Surrogate-model predictions for materials that may not exist

TaCrCo₁₀Ni₅ (R3m)
functional: ML-DFT-r2SCAN
650 nm reflectance: 63.8 %